Ga3PTe3 (Cmc21, orthorhombic), (130) surface plane by ML-r2SCAN+rVV10 -> surface energy γ 0.5 J m⁻²
SnSrFr4Se4 (I222, orthorhombic), (110) surface plane by ML-r2SCAN+rVV10 -> surface energy γ 0.2 J m⁻²
RhV8 (I4/mmm, tetragonal), (110) surface plane by ML-r2SCAN -> surface energy γ 2.7 J m⁻²
IrPdAgO6 (P1, triclinic), (10-1) surface plane by ML-r2SCAN -> surface energy γ 0.8 J m⁻²